Estimates, from a fitted model

# ML-estimated bulk modulus B [GPa]; ML-estimated thermal conductivity [W/(m K)]; ML-estimated volume per atom [Å³]; ML-estimated enthalpy of formation ΔH_f [eV atom⁻¹]; ML-estimated Debye temperature Θ_D [K]
TiSe0.52S1.48 = 45 3.70 19.79 -1.4 292
AlTm2 = 64 8.1 24.9 -0.38 235
Fe0.97Ni0.03 = 160 68 11.79 0.01 456
Al2O4V = 190 8.9 9.55 -3.1 731
Pt5Zn8 = 150 77 14.75 -0.49 291
Ge2N = 67 16.6 16.49 0.00 379
Tb2Ti2O6.92Ga0.08 = 200 2.10 11.76 -3.6 528
Ba9Cu8O24 = 80 2.37 14.68 -1.8 296